cubic CaS(100) on cubic CsF(100) by ML-r²SCAN+rVV10 (remark: this method failed a lab check) => work of separation (WoS) 0.5 J/m^2
tetragonal MgF2(101) on hexagonal Ti(0001) by ML-r²SCAN+rVV10 (remark: this method failed a lab check) => work of separation (WoS) 1.8 J/m^2
cubic LiI(100) on cubic GaP(100) by ML-r²SCAN+rVV10 (remark: this method failed a lab check) => work of separation (WoS) 0.5 J/m^2
fcc Pt(111) on cubic KMnF3(100) by ML-r²SCAN+rVV10 (remark: this method failed a lab check) => work of separation (WoS) 1.0 J/m^2
rhombohedral GeTe(11-20) on monoclinic Ba2ZnO3(001) by ML-r²SCAN+rVV10 (remark: this method failed a lab check) => work of separation (WoS) 0.9 J/m^2
Ima2 Ba2In2O5(100) on P-62m CaP(10-10) by ML-r²SCAN+rVV10 (remark: this method failed a lab check) => work of separation (WoS) 2.5 J/m^2
hexagonal WC(10-10) on α-SrBr2(100) by ML-r²SCAN+rVV10 (remark: this method failed a lab check) => work of separation (WoS) 0.3 J/m^2
tetragonal Hf3Te2(001) on hexagonal Ta2AlC(0001) by ML-r²SCAN+rVV10 (remark: this method failed a lab check) => work of separation (WoS) 1.8 J/m^2
orthorhombic Y3Ge5(010) on hexagonal MoSe2(0001) by ML-r²SCAN+rVV10 (remark: this method failed a lab check) => work of separation (WoS) 0.5 J/m^2
R-3m PdCoO2(0001) on Pm-3n V3Ge(110) by ML-r²SCAN+rVV10 (remark: this method failed a lab check) => work of separation (WoS) 6.4 J/m^2
I-43m Li3NbO4(100) on Cm ScAl3N4(010) [wurtzite (11-20)] by ML-r²SCAN+rVV10 (remark: this method failed a lab check) => work of separation (WoS) 1.5 J/m^2
CrB-type TaB(001) on tetragonal MnAl(001) by ML-r²SCAN+rVV10 (remark: this method failed a lab check) => work of separation (WoS) 4.3 J/m^2
Fm-3m Al(111) on C2/c Bi2Se3O10(11-1) by ML-r²SCAN+rVV10 (remark: this method failed a lab check) => work of separation (WoS) 1.6 J/m^2
R-3 TiNb3O6(10-11) on I-42d ZnSnAs2(110) by ML-r²SCAN+rVV10 (remark: this method failed a lab check) => work of separation (WoS) 0.9 J/m^2
tetragonal AlInP2(100) [zincblende (110)] on trigonal Te(10-10) by ML-r²SCAN+rVV10 (remark: this method failed a lab check) => work of separation (WoS) 0.6 J/m^2
R3c BiFeO3(11-20) on Pnma CaMnO3(001) by ML-r²SCAN+rVV10 (remark: this method failed a lab check) => work of separation (WoS) 3.0 J/m^2
fcc Pd(111) on trigonal Ag2BaS2(0001) by ML-r²SCAN+rVV10 (remark: this method failed a lab check) => work of separation (WoS) 1.6 J/m^2
β-Ta2N(10-10) on fcc Rh(111) by ML-r²SCAN+rVV10 (remark: this method failed a lab check) => work of separation (WoS) 4.7 J/m^2
cubic PbS(110) on tetragonal AlGaAs2(100) [zincblende (110)], fit 2 by ML-r²SCAN+rVV10 (remark: this method failed a lab check) => work of separation (WoS) 1.0 J/m^2
hexagonal MoC(10-10) on tetragonal WSi2(001) by ML-r²SCAN+rVV10 (remark: this method failed a lab check) => work of separation (WoS) 4.0 J/m^2
orthorhombic V2C(111) on cubic BaSnO3(100), fit 3 by ML-r²SCAN+rVV10 (remark: this method failed a lab check) => work of separation (WoS) 3.8 J/m^2
fcc Pd(110) on tetragonal Pb2ZrTiO6(110) [perovskite (100)] by ML-r²SCAN+rVV10 (remark: this method failed a lab check) => work of separation (WoS) 1.7 J/m^2
tetragonal K2HgO2(001) on hexagonal perovskite Ba5Ta4O15(0001) by ML-r²SCAN+rVV10 (remark: this method failed a lab check) => work of separation (WoS) 0.7 J/m^2
Fm-3m CrN(100) on P-4m2 HgCdTe2(001) [zincblende (100)] by ML-r²SCAN+rVV10 (remark: this method failed a lab check) => work of separation (WoS) 0.6 J/m^2
monoclinic MgV2O6(001) on trigonal SiO2(10-10) by ML-r²SCAN+rVV10 (remark: this method failed a lab check) => work of separation (WoS) 2.3 J/m^2
cubic ScSb(100) on tetragonal RuIn3(101) by ML-r²SCAN+rVV10 (remark: this method failed a lab check) => work of separation (WoS) 1.3 J/m^2
tetragonal CoPt(100) on layered LiNbO2(0001) by ML-r²SCAN+rVV10 (remark: this method failed a lab check) => work of separation (WoS) 1.4 J/m^2
tetragonal YSi2(001) on cubic Nb3Ge(100) by ML-r²SCAN+rVV10 (remark: this method failed a lab check) => work of separation (WoS) 3.5 J/m^2
P63/mmc NiSb(10-10) on P-3m1 CaMg2N2(10-11) by ML-r²SCAN+rVV10 (remark: this method failed a lab check) => work of separation (WoS) 0.7 J/m^2
hexagonal Mg(0001) on α-GaGeTe(0001) by ML-r²SCAN+rVV10 (remark: this method failed a lab check) => work of separation (WoS) 0.3 J/m^2
tetragonal K2PtCl4(201) on tetragonal SrHCl(001) by ML-r²SCAN+rVV10 (remark: this method failed a lab check) => work of separation (WoS) 0.3 J/m^2
fcc Pt(100) on λ-LaBO3(101) by ML-r²SCAN+rVV10 (remark: this method failed a lab check) => work of separation (WoS) 1.1 J/m^2